Estimates for ideal, clean interfaces

* columbite MgNb$_2$O$_6$(100) on top of olivine-type Ca$_2$GeO$_4$(010): ML-predicted r2SCAN+rVV10 work of separation 1.76 J/m²
* P42/mnm MgF2(100) on I-42d CdSnAs2(101): ML-predicted r2SCAN+rVV10 work of separation 0.29 J/m²
* Pnma YCrO3(100) on Fd-3m Lu2Sn2O7(110): ML-predicted r2SCAN+rVV10 work of separation 1.49 J/m²
* P4/nmm HfSiS(001) on Fm-3m ThSe(100): ML-predicted r2SCAN+rVV10 work of separation 0.93 J/m²